# Neural-network predictions for materials that may not exist (not first-principles results)

Calculations on the Au₂Pb/boron arsenide (110) interface with ML-DFT (r2SCAN) yield an interface energy of 1.06 J/m². Calculations on the iridium/zinc oxide (0001) interface with ML-DFT (r2SCAN) yield an interface energy of 2.38 J/m². With ML-DFT (r2SCAN), we obtain for the vanadium disilicide/c-BN(110) interface an interface energy of 3.99 J/m². With ML-DFT (r2SCAN), we obtain for GdB2 on InAlAs2(110) an interface energy of 0.27 J/m². With ML-DFT (r2SCAN), we obtain for the Ti₂Ga₃/gallium nitride (0001̄) interface an interface energy of 0.62 J/m². Calculations on YRh2 on InGaAs2(001) with ML-DFT (r2SCAN) yield an interface energy of 0.05 J/m². Calculations on the gadolinium diboride/germanium(111) interface with ML-DFT (r2SCAN) yield an interface energy of 0.26 J/m². Calculations on VPt3 on InP(001) with ML-DFT (r2SCAN) yield an interface energy of 0.32 J/m². Calculations on the Ni₂Ga₃/InGaP₂(110) interface with ML-DFT (r2SCAN) yield an interface energy of 1.01 J/m². Calculations on the niobium nitride/germanium(110) interface with ML-DFT (r2SCAN) yield an interface energy of 0.89 J/m². Calculations on RuZn3 on 4H-SiC(0001) with ML-DFT (r2SCAN) yield an interface energy of 1.34 J/m². Calculations on the Nb₃Ir/AlGaN₂(0001̄) interface with ML-DFT (r2SCAN) yield an interface energy of 0.99 J/m².